Machine-learning estimates, not calculations

## Fm$\bar{3}$m Pd(110)/Fd$\bar{3}$m LaRu$_2$(110) stack
estimated r2SCAN+rVV10 results
work of separation per unit area: 4.5 J/m²

## Fm-3m TiN(100) on Immm V3B4(112)
estimated r2SCAN+rVV10 results
work of separation per unit area: 2.1 J/m²

## Pmmn Cu$_3$Al(001)/P4$_2$/mnm MoO$_2$(100) stack
estimated r2SCAN+rVV10 results
work of separation per unit area: 1.4 J/m²

## Pm-3m Ti3AlN(110) on F-43m CdTe(110)
estimated r2SCAN+rVV10 results
remark: this method failed a lab check: work of separation
work of separation per unit area: 2 J/m²

## R-3m Sr2NBr(0001) on F-43m ZnSe(111)A
estimated r2SCAN+rVV10 results
work of separation per unit area: 0.9 J/m²

## Pnma GeS(100)/Pnma BeAl$_2$O$_4$(100) stack
estimated r2SCAN+rVV10 results
work of separation per unit area: 1.2 J/m²

## CaWO$_4$(001)/Pt(001) interface
estimated r2SCAN+rVV10 results
remark: this method failed a lab check: a work of adhesion's change between two substrates
interface separation energy: 0.8 J/m²

## β-silicon nitride-structured Si$_3$N$_4$(10$\bar{1}$0)/Pb(111) interface
estimated r2SCAN+rVV10 results
remark: this method failed its lab check
interface separation energy: 0.7 J/m²

## P2$_1$/c MoO$_2$(10$\bar{1}$)/P4$_2$/mnm ZnF$_2$(101) stack
estimated r2SCAN+rVV10 results
remark: this method failed a lab check: work of separation
work of separation per unit area: 2.3 J/m²

## R-3m HgIn(10-14) on Fd-3m Si(110)
estimated r2SCAN+rVV10 results
remark: this method failed a lab check: work of separation
work of separation per unit area: 1.8 J/m²

## Pmn2$_1$ Te$_2$SO$_7$(010)/Fm$\bar{3}$m NaCl(100) stack
estimated r2SCAN+rVV10 results
work of separation per unit area: 0.1 J/m²

## P6$_3$/mmc Pm(0001)/P6/mmm HfB$_2$(10$\bar{1}$1) stack
estimated r2SCAN+rVV10 results
work of separation per unit area: 3 J/m²

## Os(0001) on Ti-ended Ti2GaC(0001) (211 MAX structure)
estimated r2SCAN+rVV10 results
remark: this method has passed no lab check, and failed one on pairs that react
interface separation energy: 5.8 J/m²

## I4/mcm KN3(001) on P-43m Cu3TaTe4(100)
estimated r2SCAN+rVV10 results
work of separation per unit area: 0.4 J/m²

## P6/mmm SrAg5(11-21) on Pnma Pt2Ge3(100)
estimated r2SCAN+rVV10 results
work of separation per unit area: 2 J/m²

## P$\bar{4}$3m Cu$_3$NbS$_4$(110)/Fm$\bar{3}$m Rb$_2$S(110) stack
estimated r2SCAN+rVV10 results
work of separation per unit area: 1.2 J/m²

## P-3m1 Ta2C(01-11) on P-3m1 Tm2O2S(0001)
estimated r2SCAN+rVV10 results
remark: this method failed a lab check: work of separation
work of separation per unit area: 2.2 J/m²

## P6$_3$/mmc GaS(0001)/P$\bar{3}$m1 Ge$_2$Sb$_2$Te$_5$(0001) stack
estimated r2SCAN+rVV10 results
work of separation per unit area: 0.2 J/m²

## C2/m TaTe$_2$(20$\bar{1}$)/P4$_2$/mnm CrO$_2$(100) stack
estimated r2SCAN+rVV10 results
work of separation per unit area: 0.7 J/m²

## P6$_3$/mmc Ta$_2$GaC(0001)/P6/mmm LaZn$_5$(10$\bar{1}$0) stack
estimated r2SCAN+rVV10 results
work of separation per unit area: 3.7 J/m²

## Pa$\bar{3}$ CuS$_2$(110)/Pnma Sb$_2$Se$_3$(100) stack
estimated r2SCAN+rVV10 results
remark: this method failed a lab check: work of separation
work of separation per unit area: 0.4 J/m²

## Fm$\bar{3}$m ThN(100)/Fm$\bar{3}$m Pt(111) stack
estimated r2SCAN+rVV10 results
work of separation per unit area: 4.1 J/m²

## P4/mmm TiAl(110)/I$\bar{4}$2d ZnSnAs$_2$(110) stack
estimated r2SCAN+rVV10 results
remark: this method failed a lab check: work of separation
work of separation per unit area: 2 J/m²

## Fm$\bar{3}$m TiN(100)/C2/m BaBiO$_3$(10$\bar{1}$) stack
estimated r2SCAN+rVV10 results
remark: this method failed a lab check: work of separation
work of separation per unit area: 2.8 J/m²

## Fm$\bar{3}$m YP(100)/Fm$\bar{3}$m Rh(111) stack
estimated r2SCAN+rVV10 results
work of separation per unit area: 2.9 J/m²

## I-43d Y2C3(100) on P-6m2 WN(10-10)
estimated r2SCAN+rVV10 results
work of separation per unit area: 2.1 J/m²

## Fm-3m RbI(100) on Pm-3m CsAu(100)
estimated r2SCAN+rVV10 results
work of separation per unit area: 0.2 J/m²

## Pbca HfO$_2$(010)/R$\bar{3}$m B$_6$O(01$\bar{1}$2) stack
estimated r2SCAN+rVV10 results
work of separation per unit area: 3.5 J/m²

## P6/mmm LaGa$_2$(0001)/P6/mmm MgB$_2$(10$\bar{1}$1) stack
estimated r2SCAN+rVV10 results
work of separation per unit area: 2 J/m²

## Pmn2$_1$ Cu$_2$CdSiSe$_4$(010)/Fm$\bar{3}$m SnTe(111) stack
estimated r2SCAN+rVV10 results
work of separation per unit area: 0.3 J/m²

## Fddd TiSi$_2$(001)/P6$_3$/mmc Be(0001) stack
estimated r2SCAN+rVV10 results
work of separation per unit area: 2.7 J/m²

## cubic CaO(100) on cubic Tl2PtCl6(110)
estimated r2SCAN+rVV10 results
work of separation per unit area: 0.4 J/m²